Surrogate-model predictions

We ran ML-estimated r2SCAN+rVV10 on the Bi(0001)/LiNbO$_3$(11$\bar{2}$0) interface (remark: this method failed a lab check: a work of adhesion's change between two substrates) and found that its W$_{sep}$ is 0.3 J/m^2.
When the Tl(0001)/Si-ended CoSi(111) interface is calculated with ML-estimated r2SCAN+rVV10 (remark: this method has passed no lab check, and failed one on pairs that react), the W$_{sep}$ is 1.7 J/m^2.
We ran ML-estimated r2SCAN+rVV10 on Pm-3m YB6(111) on P6/mmm YCu5(0001) and found that its W$_{sep}$ is 2.7 J/m^2.
We ran ML-estimated r2SCAN+rVV10 on BaZnOS(010) on top of tetragonal GeO$_2$(110) and found that its W$_{sep}$ is 1.3 J/m^2.
When PdTe$_2$(0001) on top of BAs(111)A is calculated with ML-estimated r2SCAN+rVV10 (remark: this method failed a lab check: work of separation), the W$_{sep}$ is 0.5 J/m^2.
We ran ML-estimated r2SCAN+rVV10 on Fm-3m LiBr(100) on P-43n Ag3PO4(100) and found that its W$_{sep}$ is 0.7 J/m^2.
When CdP$_2$(100) on top of TaON(100) is calculated with ML-estimated r2SCAN+rVV10, the W$_{sep}$ is 1 J/m^2.
We ran ML-estimated r2SCAN+rVV10 on trigonal Pr$_2$O$_3$(0001) on top of YF$_3$(101) and found that its W$_{sep}$ is 1.2 J/m^2.
When KLaO$_2$(0001) on top of GeSe(100) is calculated with ML-estimated r2SCAN+rVV10, the W$_{sep}$ is 0.2 J/m^2.
We ran ML-estimated r2SCAN+rVV10 on Bi$_2$MgO$_6$(110) on top of K$_2$SnCl$_6$(110) and found that its W$_{sep}$ is 0.4 J/m^2.
When CrB(010) on top of AgGaTe$_2$(101) is calculated with ML-estimated r2SCAN+rVV10 (remark: this method failed a lab check: work of separation), the W$_{sep}$ is 2.4 J/m^2.
When NiAl(110) on top of NaMgAs(101) is calculated with ML-estimated r2SCAN+rVV10 (remark: this method failed a lab check: work of separation), the W$_{sep}$ is 1 J/m^2.
When the Pb(001)/B-ended Ta$_2$B(001) interface is calculated with ML-estimated r2SCAN+rVV10 (remark: this method has passed no lab check, and failed one on pairs that react), the W$_{sep}$ is 1.8 J/m^2.
We ran ML-estimated r2SCAN+rVV10 on Ni$_3$Si(100) on top of NbGa$_3$(001) and found that its W$_{sep}$ is 4.4 J/m^2.
We ran ML-estimated r2SCAN+rVV10 on ZrNi$_3$(10$\bar{1}$0) on top of SrGeTeO$_6$(0001) (remark: this method failed a lab check: work of separation) and found that its W$_{sep}$ is 1.3 J/m^2.
We ran ML-estimated r2SCAN+rVV10 on In(101) on Zr-ended ZrB2(0001) (aluminium diboride structure) (remark: this method has passed no lab check, and failed one on pairs that react) and found that its W$_{sep}$ is 3 J/m^2.